Estimates, from a fitted model

# ML-estimated bandgap [eV]; ML-estimated total thermal conductivity [W/m·K]; ML-estimated modulus of elasticity [gigapascals]; ML-estimated volume per atom [Å³]
Sb4SrS7 | 1.5, 0.91, 43.4, 24.8
MoNi3Nd4O12 | 2.1, 2.20, 182, 12.05
Cu1.5Li0.5SnS3 | 1.3, 2.09, 64, 20.4
Ni0.01Zn0.99Te | 2.2, 9.8, 59, 28.1
Ge0.6Hf0.4O2 | 5.5, 7.6, 269, 10.42
Cd3Rb2Te2SeCl8 | 3.0, 0.393, 22.3, 29.8
RbPSO6 | 7.4, 1.75, 42.8, 14.39
GdCo3Ga3S9 | 1.6, 1.84, 79, 19.32
Ag3TaSe4 (P-43m) | 2.3, 1.04, 25.3, 27.7
MgLi2PbSe4 | 1.6, 2.00, 32.2, 25.8
Ge0.98Pt0.02 | 0.67, 7.7, 104, 22.1
TiLi2Cl6 | 2.8, 1.19, 26.6, 21.6
CeRb2Br2Cl4 | 3.2, 0.75, 19.1, 33.1
Y1.8La0.2O2Se (P-3m1) | 3.6, 5.7, 152, 17.60
Cd0.99Zn0.01O | 2.4, 6.6, 129, 12.92
FeCu0.95Zn0.05Ca0.03O2 | 1.4, 5.5, 121, 11.42
SnS0.998I0.002 (Fm-3m) | 0.65, 2.40, 71, 24.6
Sn0.25Ti0.75O2 | 3.2, 7.2, 272, 10.76
Nb2H15N6Cl7 | 3.4, 1.45, 23.1, 12.95
Ag2K2SiS4 (Fddd) | 3.1, 0.57, 30.4, 24.3
Tl2SnSi2Se6 (P-3) | 1.7, 0.486, 28.5, 28.0
Cs6Bi4S0.8O8.2 | 2.5, 0.60, 29.5, 26.5
Zn0.83Bi0.17O | 2.6, 3.63, 104, 12.83
CuSmIr2Se6 (P21/c) | 0.54, 1.40, 93, 20.5